ML estimates for real and hypothetical materials (not first-principles results):

ML-r2SCAN run on orthorhombic BaPd5Si3 in Cmcm, No. 63 finished: shear modulus = 43.9 GPa
ML-r2SCAN+rVV10 with HSE06 band edges run on Pnma Sn2S3(001) on Fm-3m BaO(100), fit 2 finished: VBM of Sn2S3 relative to BaO = -0.02 eV
ML-r2SCAN run on amorphous Hf23N6Ta71 (remark: a learned potential made the glass; the modulus is about 15% above a fully relaxed glass's) finished: elastic modulus = 132 GPa
ML-r2SCAN run on Cs2PdN in Cmcm finished: estimated energy gap = 0.00 eV
ML-r2SCAN+rVV10 run on cubic Cs4PbU3S12 in Im-3m, No. 229 finished: m_h = 0.68 m_0
ML-r2SCAN run on film of Al3Si on amorphous ZrO2 (remark: a learned potential made the glass) finished: unrelaxed work of adhesion = 2.27 J m⁻²
ML-r2SCAN run on film of largely disordered Tc3Be on amorphous HfO2, interfacial oxygen 4.5 nm⁻² (remark: a learned potential made the glass; this method failed a lab check) finished: effective work function = 4.52 eV
ML-r2SCAN+rVV10 with HSE06 band edges run on La2O3(0001)–Ga(010) interface finished: E_c − E_F at the interface = 1.99 eV
ML-r2SCAN+rVV10 run on tetragonal ZrSiSe(001)/delafossite PtCoO2(01-12) interface (remark: this method failed a lab check) finished: work of separation = 0.70 J m⁻²
ML-r2SCAN+rVV10 run on ML ZrNCl/Cu(100) interface finished: rigid work of separation = 0.44 J m⁻²
ML-HSE06 + SOC run on interface of GaAs1−xSbx (x = 0.375) with InAs1−xPx (x = 0.75), strained to InP (001) (remark: this method failed a lab check) finished: CBM of InAs0.25P0.75 relative to GaAs0.625Sb0.375 = -0.16 eV
ML-r2SCAN run on cubic Cd2Ti3O8 in P4332, No. 212 finished: orientation-averaged linear expansion coefficient α(300 K) = 5.2 ×10⁻⁶ K⁻¹